Estimates, from a fitted model

# ML-estimated relative permittivity; ML-estimated fundamental gap [eV]
SrSnTeO6: 9.2 3.88
AgBiMoSO8: 21.0 2.83
TbH3: 16.3 2.51
CaH6Si2O8: 6.4 7.21
Sr3ZnNb2O9 (P-3m1): 46.7 3.82
Y2MgPbO6: 16.6 3.29
SmGaO3: 19.6 4.94
CoBr: 7.4 2.18